the Ge–AlP$_{0.4375}$As$_{0.5625}$ heterointerface, pseudomorphic on Ge(001) was studied in ML-HSE06 + SOC (remark: this method failed a lab check), where its conduction-band edge of AlAs$_{0.5625}$P$_{0.4375}$ above that of Ge equals -0.2 eV.
YAu$_4$Zn$_3$ (R$\bar{3}$m, #166) was studied in ML-DFT-r2SCAN, where its estimated VBM–CBM gap equals 0.0 eV.
Within ML-DFT-r2SCAN, the (010) face of Ga$_6$HgS$_{16}$ (P2$_1$2$_1$2, #18) is found to have an IP of 5.9 eV.
Within ML-DFT-r2SCAN, the (11$\bar{2}$) face of Ca$_4$HfTi$_5$O$_{16}$ (Cm, #8) is found to have an E$_{surf}$ of 1.1 J m⁻².
Within ML-DFT-HSE06, Bi$_4$Te$_3$As$_2$O$_{15}$ (C2/m, #12) is found to have an estimated VBM–CBM gap of 4.1 eV.
The (10$\bar{2}$) face of BiRuF$_7$ (P$\bar{1}$, #2) was studied in ML-r²SCAN+rVV10, where its IP equals 7.3 eV.
Within ML-DFT-HSE06, NaSrYMoO$_6$ (Pc, #7) is found to have an estimated VBM–CBM gap of 3.7 eV.
Within ML-r²SCAN+rVV10, the (010) face of La$_3$CoPd (P2$_1$/c, #14) is found to have a workfunction of 2.7 eV.